Properties predicted by machine learning for possibly hypothetical materials (not first-principles results):

NiAl(110)/berlinite-structured GaPO$_4$(01−12) stack by ML-r2SCAN+rVV10 (remark: this method failed a lab check) => separation work 0.89 J/m^2